Task: estimate the ML-HSE06 + spin-orbit coupling result for an InxGa1−xAs (x = 0.4375)/GaAs1−xPx (x = 0.4375) heterostructure, coherently strained to (001)-oriented GaAs (remark: this method failed a lab check).
Answer: valence-band edge of In0.4375Ga0.5625As above that of GaAs0.5625P0.4375 0.29 eV

Task: estimate the ML-HSE result for amorphous As71Sr29 oxide (remark: a learned potential made the glass).
Answer: estimated band gap including tail states 4.43 eV

Task: estimate the ML-r²SCAN result for SnWSe3O12 in P4.
Answer: conduction-band effective mass 2.61 m₀

Task: estimate the ML-r²SCAN result for CuVS3 in Pnma.
Answer: ε_elec from r2SCAN 15.8